Formula  Symmetry  Method  Reflectance (dip in reflectance) [%]
Ta5Sn2B3C  #164  ML-r2SCAN+rVV10  45.4
Ba7Fe3SnPd10  Amm2  ML-r²SCAN  42.4
Ti2Rh3Al  #194  ML-r²SCAN  56.5
Ca4Fe2CuC5  #12  ML-r²SCAN  31.7
Y5Sc5Se8N2  #12  ML-r2SCAN+rVV10  15.7
TiNbTc2  #225  ML-r²SCAN  52.6
Ga4Au3  I4/mmm  ML-r²SCAN  69.0
Y6Mg3Zr3Al10Ir3Pt5  #107  ML-r²SCAN  44.2
TiNb4S8  #194  ML-r²SCAN  33.5
AuSnSeS  #99  ML-r2SCAN+rVV10  31.1
LaNbSn2  #38  ML-r²SCAN  43.6
YTh3  #12  ML-r²SCAN  68.2
Hf4Bi3Te  #59  ML-r²SCAN  43.5
LaIrInGa  #12  ML-r²SCAN  46.7
Se3Co5  Cmmm  ML-r²SCAN  45.3
Pd3Pt2Sn3  #63  ML-r²SCAN  47.3
MgNiIrAl2  #119  ML-r²SCAN  46.3
La2CoGaSb  #123  ML-r2SCAN+rVV10  44.9
MgY4O5  Immm  ML-r2SCAN+rVV10  36.8
NpSiTe  #129  ML-r2SCAN+rVV10  34.8
RhNi4  #166  ML-r²SCAN  65.9
Mg2TiHf5  #139  ML-r²SCAN  50.3
HfCo11  #65  ML-r²SCAN  56.0
Cu2CdGeSe4 (copper cadmium germanium selenide)  #121  ML-r²SCAN  24.3
Mg4CuAu  #123  ML-r²SCAN  73.4
Th4Mg3Cu4Au  #146  ML-r²SCAN  58.9
ZnPtGa  #194  ML-r²SCAN  46.9
La6Rh4Tc  #121  ML-r²SCAN  52.2
La2AgSb2  #186  ML-r2SCAN+rVV10  37.2
Zr3Ni7Ge8Pt9  #189  ML-r²SCAN  47.1
V2CuAl  #11  ML-r²SCAN  52.1
Zr2Ni3Al  #194  ML-r²SCAN  57.0